Learned estimates of DFT results for possibly hypothetical materials

NiCd6Mg8Li3B2 (C2) | ML-r2SCAN | modulus of rigidity: 29.2 GPa
Zn6Mn4GdKSe12 (P-3) | ML-r²SCAN+rVV10 | modulus of rigidity: 18.6 GPa
RuPd3Sr2 (R-3m) | ML-r2SCAN | modulus of rigidity: 35.9 GPa
Sr3Y3Zn15Ag2Sn3 (Pm) | ML-r²SCAN+rVV10 | modulus of rigidity: 34.9 GPa
Ga2BiSb3Pd12 (P-62m) | ML-r²SCAN+rVV10 | modulus of rigidity: 34.2 GPa
V10Ge6C (P-31m) | ML-r2SCAN | modulus of rigidity: 117 GPa
ordered Nd3SbTe1.5S0.5 (P63/mmc) | ML-r²SCAN+rVV10 | modulus of rigidity: 36.1 GPa
Mn6SiO8 (Fm-3m) | ML-r²SCAN+U | modulus of rigidity: 69 GPa